Estimated by a model fitted to DFT

{"compound": "SiC(100) [F-43m] covered by cubic YSe(100)", "method": "surrogate r2SCAN+rVV10", "remark": "this method failed a lab check: work of separation", "work per unit area to separate the interface into two free surfaces [J/m²]": 3.41}
{"compound": "P4/mbm Nb3Si2(100) on P63/mmc BN(0001)", "method": "surrogate r2SCAN+rVV10", "remark": "this method failed a lab check: work of separation", "work per unit area to separate the interface into two free surfaces [J/m²]": 0.78}
{"compound": "TiN(001) on Ca-ended CaTiO3(010) (orthorhombic perovskite structure)", "method": "surrogate r2SCAN+rVV10", "remark": "this method failed a lab check: a work of adhesion's change between two substrates", "reversible work per unit area to separate the interface into two free surfaces [J/m²]": 0.95}
{"compound": "trigonal SrMg2N2(10-11) covered by tetragonal Ti5Te4(110)", "method": "surrogate r2SCAN+rVV10", "remark": "this method failed a lab check: work of separation", "work per unit area to separate the interface into two free surfaces [J/m²]": 1.15}
{"compound": "Fd-3m Si(111) on I4/mmm Bi2O2Te(101)", "method": "surrogate r2SCAN+rVV10", "work per unit area to separate the interface into two free surfaces [J/m²]": 1.69}
{"compound": "I4/mmm TiGa3(001) on Fd-3m ZnGa2O4(100)", "method": "surrogate r2SCAN+rVV10", "remark": "this method failed a lab check: work of separation", "work per unit area to separate the interface into two free surfaces [J/m²]": 2.22}
{"compound": "cubic Cs2GeF6(111) covered by orthorhombic CoGe2(110)", "method": "surrogate r2SCAN+rVV10", "remark": "this method failed a lab check: work of separation", "work per unit area to separate the interface into two free surfaces [J/m²]": 0.4}
{"compound": "Pnma IrGe(101) on I4/mmm Ba2ZnN2(101)", "method": "surrogate r2SCAN+rVV10", "remark": "this method failed a lab check: work of separation", "work per unit area to separate the interface into two free surfaces [J/m²]": 0.92}
{"compound": "hexagonal ZrNi3(0001) covered by monoclinic Ta2Te3(20-1)", "method": "surrogate r2SCAN+rVV10", "work per unit area to separate the interface into two free surfaces [J/m²]": 1.44}
{"compound": "RuAl(110) deposited on WO3(−101)", "method": "surrogate r2SCAN+rVV10", "remark": "this method failed a lab check: a work of adhesion's change between two substrates", "reversible work per unit area to separate the interface into two free surfaces [J/m²]": 1.1}
{"compound": "P42/mnm RuO2(110) on F-43m YNiSb(110)", "method": "surrogate r2SCAN+rVV10", "remark": "this method failed a lab check: work of separation", "work per unit area to separate the interface into two free surfaces [J/m²]": 2.83}
{"compound": "C2/c Ta6S(10-1) on F-43m GaP(110)", "method": "surrogate r2SCAN+rVV10", "remark": "this method failed a lab check: work of separation", "work per unit area to separate the interface into two free surfaces [J/m²]": 2.36}